formula & space group & case & method & remark & result \\
\hline
C20H14MgN10O14S4 & P-1 & - & ML-r2SCAN+rVV10 & - & shear modulus of elasticity 7.9 GPa \\
Ga8Gd7LaO24(110) slab & Fmm2 & from the bulk band edges & ML-HSE & - & ionisation energy 7.18 eV \\
amorphous Ta56Al24Hf10Zr10 oxide & - & - & ML-r2SCAN+rVV10 & a learned potential made the glass & elastic modulus (E) 108 GPa \\
amorphous Hf0.8Sr0.2O1.1N0.47 on 4H-SiC & - & - & ML-r2SCAN with hybrid band edges & a learned potential made the glass; this method failed a lab check & CBO (Hf0.8Sr0.2O1.1N0.47 − 4H-SiC) 0.27 eV \\
Al0.125Ga0.875As0.625Sb0.375/In0.3125Al0.6875As on InP(001) & - & - & ML-HSE06 + SOC & this method failed a lab check & CBO (In0.3125Al0.6875As − Al0.125Ga0.875As0.625Sb0.375) 0.30 eV \\
Rb3InSb2Te2Se4 & C2/m & - & ML-r²SCAN & - & static k value 38.6 \\
amorphous Ti81Co19 oxynitride with 43% N & - & - & ML-r2SCAN with HSE06's shift & a learned potential made the glass; this method failed a lab check & predicted band gap energy by the Tauc method 2.93 eV \\
bilayer AlSiTe3 & - & - & ML-r2SCAN+rVV10 & this method failed a lab check & work of adhesion (W_ad) 0.246 J/m^2 \\
copper aluminum disulfide (CuAlS2) & Ibam & - & ML-r²SCAN & - & static k value 7.7 \\
amorphous Si15As7Te78 & - & - & ML-r2SCAN+D3 & a learned potential made the glass & formation energy E_f 0.08 eV/atom \\
CaGa2O7B2(01-18) slab & R-3c & from the bulk band edges & ML-HSE & - & ionisation energy 8.39 eV \\
Im-3m Na(111) on P4/nmm LaOF(100) & - & - & ML-r2SCAN+rVV10 & this method failed a lab check & ideal work of separation (W_sep) 0.66 J/m^2 \\
Ir3Ge2P2(010) slab & P2_1/c & - & ML-r²SCAN & - & ΔE_H* (r2SCAN) -0.56 eV \\
amorphous SiO2/HfO2 interface modified by an oxide layer of 50 at.% Cs and 50 at.% Na on a cation basis & - & - & ML-r²SCAN & a learned potential made the glass; this method failed a lab check; the HfO2 is largely crystalline & ΔV_th -2.055 V \\
Ir2Sn & Fd-3m & - & ML-r²SCAN & - & bare plasma frequency ω_pl 3.27 eV \\
Tm0.9Mg0.1O1.45/GaN heterojunction & - & - & ML-r2SCAN with hybrid band edges & a learned potential made the glass; this method failed a lab check; 4f levels left out & CBO (Tm0.9Mg0.1O1.45 − GaN) 1.36 eV \\
β-Ga2O3(-201)–Co3B interface & - & - & ML-r2SCAN with HSE06 band edges & this method failed a lab check & Schottky barrier to the conduction band 0.22 eV \\
Li6GeTe & I41/amd & Co on Li's site & ML-HSE & further charges may be stable & charge-state transition level (0/1-) referenced to the VBM 0.91 eV \\
Ge9H19AlN2 & Pmmn & - & ML-r2SCAN+rVV10 & - & electron effective mass m* 0.74 m_0 \\
interface between Fe(110) and wolframite-structured MgWO4(−111) & - & - & ML-r2SCAN+rVV10 with HSE06 band edges & - & Schottky barrier to the conduction band 0.85 eV \\
MnSrBaSe3 & P2_1/c & - & ML-r²SCAN & - & ε_∞ 5.28 \\
AlAuLi2(211) slab & F-43m & - & ML-RPBE & - & E_ad of Cl using RPBE -1.98 eV \\
calcium metaantimonate (CaSb2O6) & P-31m & chlorine atom occupying an oxygen lattice site (Cl_{O}), at the allowed chemical potentials that minimize its formation energy & ML-r2SCAN with HSE06 band edges & further charges may be stable & formation energy ΔE_f with the Fermi level at the center of the bandgap 1.14 eV \\
TiInO & P4/nmm & - & ML-r²SCAN & - & K_0 97 GPa \\
PdTaAs & P-62m & - & ML-r²SCAN & - & bare plasma frequency ω_pl 2.39 eV \\
amorphous Sc0.7Zr0.3O1N0.43 on Ga2AsP & - & - & ML-r2SCAN with hybrid band edges & a learned potential made the glass; this method failed a lab check & CBO (Sc0.7Zr0.3O1N0.43 − Ga2AsP) 0.89 eV \\
Ga2MgSiN4(001) slab & I-42m & from the bulk band edges & ML-HSE & - & ionisation energy 5.67 eV \\
PdTe2 on BeTe(110) & - & - & ML-r2SCAN with HSE06 band edges & this method failed a lab check & Schottky barrier to the conduction band 2.00 eV \\
PtSe2(0001)/GaPO4(0001) & - & - & ML-r2SCAN+rVV10 & this method failed a lab check & ideal work of separation (W_sep) 0.48 J/m^2 \\
Sc4GeTe2S & P2/m & - & ML-r²SCAN & - & K_0 77 GPa \\
PdS2 monolayer/Au(111) interface & - & - & ML-r2SCAN+rVV10 & - & ideal work of separation (unrelaxed) 0.69 J/m^2 \\
VTi6GaO16 & Pm & - & ML-r2SCAN+rVV10 and HSE06 & - & static k value 54.2 \\